Machine-learning estimates (not simulated directly).

With ML-r2SCAN, we obtain for triclinic Be₃AsPO₈ in P-1, #2 (at 300 K) an isotopically pure lattice thermal conductivity of 22 W/(m K). With ML-r2SCAN, we obtain for (NH4)2NaGaF6 in Fm-3m (at 300 K) an isotopically pure lattice thermal conductivity of 2.5 W/(m K).